Estimates, from a fitted model

Parameter used for Cs3Sm9Ta2O20 — ML-estimated fusion temperature: 1707 K

In contrast, ErH3 [P-3c1] has an ML-estimated band gap of 2.44 electron volts.

Under ambient conditions, Nb2O15P2Sr5 (P-3m1, No. 164) has an ML-estimated static dielectric constant ε(0) of 39.6.

Using Mg3Sb1.5Bi0.441Pb0.049Te0.01? Its ML-estimated lattice thermal conductivity κ_L is 0.87 W/(m K).

Cs2Ca2Sb2O3 shows an ML-estimated elastic constant C44 of around 17 GPa.

We take the ML-estimated polycrystalline bulk modulus of Mg2.95Y0.05Sb1.5Bi0.5 to be 44.8 GPa.

IIRC the ML-estimated heat conductivity of Fe2SiO5 is around 3.0 W/(m K).

Properties of Co3Se4O10Br2
ML-estimated fundamental band gap: 3.24 eV

Zr3N2: ML-estimated formation enthalpy per atom = -1.7 eV/atom

The ML-estimated Debye temperature of Ni0.02Cu0.03ZrTe3, for what it's worth, is 174 kelvin.

H2Se is described by an ML-estimated band gap of 4.0 eV.

The ML-estimated atomic volume of CsInSiSe4 is usually quoted as 32.7 Å³.